{"formula": "triclinic Sb₁₉H₁₅N₃O", "sg": "P1̄", "xc": "ML-r2SCAN+rVV10", "hole mass [m_e]": 1.25}
{"formula": "RbSnBrCl2", "sg": "P21/m", "xc": "ML-r2SCAN+rVV10", "hole mass [m_e]": 1.15}
{"formula": "triclinic O₁₂H₁₂N₂Mg₂", "sg": "P1̄", "xc": "ML-r2SCAN+rVV10", "hole mass [m_e]": 17.4}
{"formula": "Cd(NH2)Br", "sg": "Pmma", "xc": "ML-r2SCAN+rVV10", "hole mass [m_e]": 1.22}
{"formula": "SnGeSi4", "sg": "R-3m", "xc": "ML-DFT (r2SCAN)", "hole mass [m_e]": 0.279}
{"formula": "monoclinic La₄Si₂PO₈Cl", "sg": "P2₁", "xc": "ML-r2SCAN+rVV10", "hole mass [m_e]": 2.86}
{"formula": "triclinic C₂₀H₁₅ClN₂O₂", "sg": "P1̄", "xc": "ML-r2SCAN+rVV10", "hole mass [m_e]": 9.2}
{"formula": "tetragonal Cs₂CrBr₅", "sg": "P4/mmm", "xc": "ML-r2SCAN+U+rVV10", "hole mass [m_e]": 1.60}
{"formula": "orthorhombic Ce₂InN₃", "sg": "Ccc2", "xc": "ML-DFT (r2SCAN)", "hole mass [m_e]": 4.2}
{"formula": "monoclinic C₆H₈Br₂N₂Pd", "sg": "P2/c", "xc": "ML-r2SCAN+rVV10", "hole mass [m_e]": 4.4}
{"formula": "rhombohedral CsUO₂(NO₃)₃", "sg": "R3̄c", "xc": "ML-DFT (r2SCAN)", "hole mass [m_e]": 31.3}
{"formula": "Ce2O2IBr", "sg": "P4mm", "xc": "ML-r2SCAN+U", "hole mass [m_e]": 19.5}
{"formula": "monoclinic TaCuF₄", "sg": "P2₁/c", "xc": "ML-DFT (r2SCAN)", "hole mass [m_e]": 4.9}
{"formula": "rhombohedral ZnNiMn₃O₈", "sg": "R3̄m", "xc": "ML-r2SCAN+U", "hole mass [m_e]": 2.85}
{"formula": "trigonal Na₈Ba₃SrMg₄(PO₄)₈", "sg": "P3̄", "xc": "ML-DFT (r2SCAN)", "hole mass [m_e]": 11.3}
{"formula": "orthorhombic LiAgIn₂Te₄", "sg": "P222₁", "xc": "ML-DFT (r2SCAN)", "hole mass [m_e]": 0.67}
{"formula": "orthorhombic MgIn₂TeO₇", "sg": "Imma", "xc": "ML-r2SCAN+U", "hole mass [m_e]": 2.80}
{"formula": "triclinic C₁₄H₁₅BrO₄S", "sg": "P1̄", "xc": "ML-r2SCAN+rVV10", "hole mass [m_e]": 10.1}
{"formula": "rhombohedral Gd₂Mg₂Ta₃Bi₃O₁₇", "sg": "R3̄m", "xc": "ML-DFT (r2SCAN)", "hole mass [m_e]": 2.80}
{"formula": "monoclinic NaLiTlP₂O₇", "sg": "C2/m", "xc": "ML-DFT (r2SCAN)", "hole mass [m_e]": 4.1}
{"formula": "Y3Ag3ZrTe8", "sg": "R-3m", "xc": "ML-r2SCAN+rVV10, without spin-orbit coupling, averaged at 300 K, over all directions", "mean hole mass [mₑ]": 0.302}
{"formula": "monoclinic CsZr(HAsO₄)(AsO₄)", "sg": "P2/c", "xc": "ML-DFT (r2SCAN)", "hole mass [m_e]": 11.6}
{"formula": "monoclinic KRbSnO₃", "sg": "C2/c", "xc": "ML-DFT (r2SCAN)", "hole mass [m_e]": 4.0}
{"formula": "orthorhombic Na₂Ca₂(CO₃)₃", "sg": "Amm2", "xc": "ML-r2SCAN+rVV10", "hole mass [m_e]": 3.5}
{"formula": "SrSc2S4", "sg": "Pnma", "xc": "ML-r2SCAN+rVV10", "hole mass [m_e]": 0.78}
{"formula": "rhombohedral HgZrO₃", "sg": "R3̄c", "xc": "ML-r2SCAN+U", "hole mass [m_e]": 1.97}
{"formula": "tetragonal Na₆SnO₅", "sg": "I4mm", "xc": "ML-DFT (r2SCAN)", "hole mass [m_e]": 5.1}
{"formula": "TlGaCl4", "sg": "Pnma", "xc": "ML-r2SCAN+rVV10", "hole mass [m_e]": 2.90}
{"formula": "monoclinic Sn₃HgPb₂Br₁₂", "sg": "Cm", "xc": "ML-r2SCAN+rVV10", "hole mass [m_e]": 1.71}
{"formula": "tetragonal CsPaIrO₆", "sg": "P4bm", "xc": "ML-DFT (r2SCAN)", "hole mass [m_e]": 3.15}
{"formula": "orthorhombic Cs₄Ag₂SbP", "sg": "Amm2", "xc": "ML-r2SCAN+rVV10", "hole mass [m_e]": 2.15}
{"formula": "Ca4CoRuO8", "sg": "Cmmm", "xc": "ML-r2SCAN+U", "hole mass [m_e]": 3.3}